Estimates, from a fitted model

compound | ML-estimated bandgap [eV]
O0.4S0.6NiN 1.5
RbH5B2Se 4.7
InP0.75As0.25 (space group No. 216) 1.1
Cu1.81Ni0.19O 2.4
K0.7Cs0.3N3 5.3
K3Si0.01AgSn2.99Se8 (space group No. 125) 1.8
LiY2Te5Pr 1.0
Nd3ReO8 1.9